- monoclinic Sb2AsS2(20-1)/orthorhombic SrCaSn(001) interface: ML-r²SCAN+rVV10 with HSE06 band edges valence band offset Ev(Sb2AsS2) − Ev(SrCaSn) -0.45 eV
- tetragonal Ta2Ni(211) on a tetragonal NiSi3P4(102) substrate: ML-r²SCAN+rVV10 (remark: this method failed a lab check) interfacial work of separation 3.69 J/m2